Machine-learning estimates, not calculations

We ran estimated HSE on a vacancy–Li defect pair (Va(O)–Li(Hf)) in baddeleyite-type HfO2 (remark: shallow levels aren't counted) and found that its (1+/1-) charge transition level above the VBM is 1.32 eV. When migration of the Co interstitial in 4H-SiC (charge state +3) is calculated with ML-estimated r²SCAN, the migration barrier is 3.02 eV.